compound & theory & remark & static dielectric constant \\
\hline
amorphous Ge20Se23Te46S11 & ML-r2SCAN & a learned potential made the glass & 16.3 \\
amorphous Ga₁₁Si₃₁S₅₈ (at.%) & ML-r2SCAN & a learned potential made the glass & 6.96 \\
amorphous Ta₂O₅–ZrO₂–Al₂O₃ (39.5 mol% Ta₂O₅, 45 mol% ZrO₂, 15.5 mol% Al₂O₃) & ML-r2SCAN & a learned potential made the glass & 17.4 \\
amorphous WO₃–TiO₂ (68 mol% WO₃, 32 mol% TiO₂) & ML-r2SCAN & a learned potential made the glass & 14.3 \\
amorphous La46Sc20Ti19Zr15 oxide & ML-r2SCAN & a learned potential made the glass & 24.0 \\
amorphous Al54Zr24Hf16Y6 oxynitride with 25% N & ML-r2SCAN & a learned potential made the glass & 15.9 \\
amorphous Ge₂₁Te₂₆Se₃₇S₁₆ (at.%) & ML-r2SCAN & a learned potential made the glass & 11.2 \\
amorphous Al₀.₆₃B₀.₂₇Si₀.₁O₀.₆₅N₀.₆ & ML-r2SCAN & a learned potential made the glass & 8.2 \\
amorphous Si₀.₇₁Y₀.₂₃Ca₀.₀₆O₀.₇₈N₀.₆₉ & ML-r2SCAN & a learned potential made the glass & 10.3 \\
amorphous Al₀.₅₃Si₀.₂₄B₀.₂₃O₁.₁N₀.₃₅ & ML-r2SCAN & a learned potential made the glass & 7.01 \\
amorphous Sn₀.₄Ta₀.₃₃Si₀.₂₇O₁.₈₆N₀.₂₁ & ML-r2SCAN & a learned potential made the glass & 13.9 \\
amorphous In₂O₃–SiO₂–Al₂O₃–SnO₂ (30.2 mol% In₂O₃, 36 mol% SiO₂, 13.7 mol% Al₂O₃, 20.1 mol% SnO₂) & ML-r2SCAN & a learned potential made the glass & 11.0 \\
amorphous Bi₀.₇₅Al₀.₂₅O₀.₆N₀.₆ & ML-r2SCAN & a learned potential made the glass & 24.2 \\
amorphous N33Hf29La26Ta12 oxide & ML-r2SCAN & a learned potential made the glass & 17.8 \\
amorphous Nb92Bi8 oxide & ML-r2SCAN & a learned potential made the glass & 25.1 \\
amorphous Si68La18B14 oxide & ML-r2SCAN & a learned potential made the glass & 6.76 \\
amorphous N76P15Ta9 oxide & ML-r2SCAN & a learned potential made the glass & 8.3 \\
amorphous Sr₀.₆₇La₀.₃₃O₀.₅N₀.₄₄ & ML-r2SCAN & a learned potential made the glass & 19.6 \\
amorphous ZrO₂–Y₂O₃–TiO₂ (56.8 mol% ZrO₂, 18.3 mol% Y₂O₃, 24.9 mol% TiO₂) & ML-r2SCAN & a learned potential made the glass & 23.0 \\
amorphous In₂₂Nb₁₂Ge₂₅Te₄₁ (at.%) & ML-r2SCAN & a learned potential made the glass & 28.7 \\
amorphous Ga₂O₃–ZnO–SnO₂ (33.3 mol% Ga₂O₃, 34.7 mol% ZnO, 32 mol% SnO₂) & ML-r2SCAN & a learned potential made the glass & 13.0 \\
amorphous B59Si13H14C14 at 2.239 g/cm³ & ML-r2SCAN & a learned potential made the glass & 15.0 \\
amorphous Pb₂₀Sb₂₁Te₁₂Se₄₇ (at.%) & ML-r2SCAN & a learned potential made the glass & 32.9 \\
amorphous La₂O₃–ZrO₂ (44.9 mol% La₂O₃, 55.1 mol% ZrO₂) & ML-r2SCAN & a learned potential made the glass & 25.3 \\